According to ML-r2SCAN, orthorhombic Ba2CaSn3As6 [No. 62] has a conduction-band effective mass of 0.23 m0.
At the ML-r²SCAN+U level, orthorhombic ZnMn11O16 [No. 21] shows a conduction-band effective mass of 1.8 m0.
According to ML-r2SCAN, triclinic RaZnSn(PO4)2 [No. 2] has a conduction-band effective mass of 1.7 m0.
At the ML-r²SCAN+rVV10 level, monoclinic Rb6SiAg2Hg7Te7S6 [No. 8] shows a conduction-band effective mass of 0.26 m0.
At the ML-r2SCAN level, pyrochlore Y2Ru2O7 shows a conduction-band effective mass of 1.3 m0.
According to ML-r²SCAN+U, monoclinic Mn2In5Hg3Cl6F9 [No. 11] has a conduction-band effective mass of 0.6 m0.
At the ML-r2SCAN level, tetragonal TaVO5 [No. 85] shows a conduction-band effective mass of 1.0 m0.
At the ML-r²SCAN+U level, MgFe2Br8 [C2/m] shows a conduction-band effective mass of 16 m0.